Estimates for ideal, clean interfaces

formula  functional  remark  W_sep [J/m2]
CuAu3(111) (Pm-3m)/TiIr3(110) (Pm-3m) interface  ML-predicted r2SCAN+rVV10  -  3.3
SmRh(100) (Pm-3m)/MgMoO4(110) (C2/m) interface  ML-predicted r2SCAN+rVV10  this method failed a lab check: work of separation  1.8
Pd(001)/Al2SiO5(101) interface  ML-predicted r2SCAN+rVV10  this method failed a lab check: a work of adhesion's change between two substrates  1
Ag(111)/4H-type SiC(10−10) interface  ML-predicted r2SCAN+rVV10  this method failed its lab check  2.1